Machine-learning estimates, not calculations

crystal  method  remark  work of separation W$_{sep}$ [J/m2]
Fm-3m ScAs(100) on P21/m ZrSe3(001)  ML-r2SCAN+rVV10  this method failed a lab check: work of separation  0.36
trigonal BiPO$_{4}$(0001) on hexagonal MoTe$_{2}$(0001)  ML-r2SCAN+rVV10  -  0.26
Cmcm TiSi2(010) on I41/amd WB(001)  ML-r2SCAN+rVV10  -  4.16
cubic LuRh$_{2}$(110) on monoclinic ZrS$_{3}$(001)  ML-r2SCAN+rVV10  this method failed a lab check: work of separation  2.09
cubic BaO(100) on rhombohedral NaTmS$_{2}$(10-14)  ML-r2SCAN+rVV10  -  1.11
tetragonal Mo$_{2}$B(101) on tetragonal CuGaSe$_{2}$(101)  ML-r2SCAN+rVV10  this method failed a lab check: work of separation  2.37
cubic BaZrO$_{3}$(110) on tetragonal Cu$_{2}$ZnSiTe$_{4}$(110)  ML-r2SCAN+rVV10  -  0.82
cubic Ag(111) on monoclinic YNbO$_{4}$(010)  ML-r2SCAN+rVV10  this method failed a lab check: work of separation  0.51